# Neural-network predictions for real and hypothetical materials (not simulated directly)

ML-DFT-r2SCAN gives the (110) face of Nd₂NpCo₃Ge₆ (Cmcm) a work function Φ of 3.6 eV.
ML-DFT-r2SCAN gives the (0001) face of Nd₁₂ScMg₄₅ (R3m) a work function Φ of 3.4 eV.
ML-DFT-r2SCAN predicts that the (210) face of RhAuAl₂ (Fm3̄m) has a work function Φ of 4.6 eV.
ML-DFT-r2SCAN gives the (001) face of Ba₈UIn₂Pt₉ (Fmmm) a work function Φ of 2.3 eV.
ML-DFT-r2SCAN predicts that the (103) face of Sc₆Al₉Zn₄Cu₂ (Cmcm) has a work function Φ of 3.9 eV.
ML-DFT-r2SCAN predicts that the (011̄8) face of Hf₅Si₂C₃ (R3̄m) has a work function Φ of 3.6 eV.
ML-DFT-r2SCAN predicts that the (001) face of BiV₁₀Cu₇ (C2/m) has a work function Φ of 4.3 eV.
ML-r2SCAN+rVV10 gives the (110) face of CuSeS (P2₁3) a work function Φ of 5.5 eV.
ML-DFT-r2SCAN gives the (100) face of Sc₂CS (C2/m) a work function Φ of 4.3 eV.
ML-DFT-r2SCAN predicts that the (100) face of LiWAl₂ (Fm3̄m) has a work function Φ of 3.5 eV.
ML-DFT-r2SCAN predicts that the (111) face of MgAu₂Sn (Fm3̄m) has a work function Φ of 4.5 eV.
ML-DFT-r2SCAN predicts that the (100) surface of MnRu4Al3 (I4/mmm) has a work function Φ of 4.7 eV.